ML-r2SCAN+rVV10 predicts that R32 Ni3Se2(01-12) on Fm-3m Cu(110), fit 3 has a ΔΦ (Ni3Se2 relative to Cu) of 0.25 eV.
ML-r2SCAN+rVV10 gives Pmmn Cu3Sn(001) on P63/mmc Nb4AlC3(0001) a ΔΦ (Cu3Sn relative to Nb4AlC3) of -0.02 eV.
ML-r2SCAN+rVV10 gives I4/mmm TiH2(101) on Pnma Ni3B(010) a ΔΦ (TiH2 relative to Ni3B) of -0.56 eV.
ML-r2SCAN+rVV10 gives Hf (0001) covered by Ti3AlC (100) a ΔΦ (Ti3AlC relative to Hf) of -0.21 eV.
ML-r2SCAN+rVV10 gives LaGa2 (10-11) covered by Mg (0001) a ΔΦ (Mg relative to LaGa2) of 0.11 eV.
ML-r2SCAN+rVV10 predicts that YAg (110) covered by PrCd (100) has a ΔΦ (PrCd relative to YAg) of -0.26 eV.
ML-r2SCAN+rVV10 gives PbPd (101) (P4/mmm) covered by ScGe (010), fit 3 a ΔΦ (ScGe relative to PbPd) of -1.39 eV.
ML-r2SCAN+rVV10 gives Fm-3m Pt(110) on I4/mmm La2BiO2(103), fit 3 a ΔΦ (Pt relative to La2BiO2) of 1.90 eV.
ML-r2SCAN+rVV10 predicts that Pr (0001) covered by HfSi (110) has a ΔΦ (HfSi relative to Pr) of 0.57 eV.
ML-r2SCAN+rVV10 predicts that MgAu (110) covered by Sn (110), fit 2 has a ΔΦ (Sn relative to MgAu) of 0.35 eV.
ML-r2SCAN+rVV10 predicts that Fd-3m YPt2(100) on Pm-3m YAg(110) has a ΔΦ (YPt2 relative to YAg) of 1.04 eV.
ML-r2SCAN+rVV10 gives Pt3Ge (101) covered by Zr3Al3C5 (0001) a ΔΦ (Zr3Al3C5 relative to Pt3Ge) of -2.45 eV.
ML-r2SCAN+rVV10 gives VRh3 (100) covered by Pt (111), fit 2 a ΔΦ (Pt relative to VRh3) of 0.95 eV.
ML-r2SCAN+rVV10 predicts that Ta2N (10-10) covered by Co2Si (100) has a ΔΦ (Co2Si relative to Ta2N) of -0.07 eV.
ML-r2SCAN+rVV10 predicts that P-3m1 Ta2C(0001) on P6422 TaSi2(10-10), fit 3 has a ΔΦ (Ta2C relative to TaSi2) of 0.86 eV.
ML-r2SCAN+rVV10 predicts that C2/m TaAs2(20-1) on P63/mmc Mo2GaC(0001) has a ΔΦ (TaAs2 relative to Mo2GaC) of 0.45 eV.
ML-r2SCAN+rVV10 gives TiSi2 (010) (Fddd) covered by Hf2Ge (211), fit 3 a ΔΦ (Hf2Ge relative to TiSi2) of -0.28 eV.
ML-r2SCAN+rVV10 predicts that P63/mmc Mg(10-10) on Fm-3m Co(111) has a ΔΦ (Mg relative to Co) of -1.46 eV.
ML-r2SCAN+rVV10 predicts that Pt6Si5 (001) covered by YB6 (111) has a ΔΦ (YB6 relative to Pt6Si5) of -0.92 eV.
ML-r2SCAN+rVV10 predicts that Sr2Nb5O9 (001) covered by hexagonal Co (0001) has a ΔΦ (Co relative to Sr2Nb5O9) of 2.28 eV.
ML-r2SCAN+rVV10 gives CoSi2 (111) covered by AuSn4 (010) a ΔΦ (AuSn4 relative to CoSi2) of -0.97 eV.
ML-r2SCAN+rVV10 gives Sb2Te (0001) covered by α-W (100) a ΔΦ (W relative to Sb2Te) of 0.01 eV.
ML-r2SCAN+rVV10 gives Fm-3m Co2MnGe(100) on P63/mmc Ru(10-10) a ΔΦ (Co2MnGe relative to Ru) of -0.61 eV.
ML-r2SCAN+rVV10 gives Cu3Al (100) covered by Cr2AlC (10-10) a ΔΦ (Cr2AlC relative to Cu3Al) of -0.52 eV.